Estimated by a model fitted to DFT

crystal  method  remark  interfacial work of separation [J/m2]
Pd(001) on Co-ended CoSi(111) (FeSi structure)  ML-estimated r2SCAN+rVV10  this method has passed no lab check, and failed one on pairs that react  3.98
TaRu (111) [P4/mmm]/Mg2NF (001) [I41/amd] interface  ML-estimated r2SCAN+rVV10  this method failed a lab check: work of separation  2.59
Sm2O2Se (01-11) [P-3m1]/Bi2Se3O10 (100) [C2/c] interface  ML-estimated r2SCAN+rVV10  -  0.83
NiAl (110)/KCl (001) (rock salt structure)  ML-estimated r2SCAN+rVV10  this method failed a lab check: a work of adhesion's change between two substrates  0.34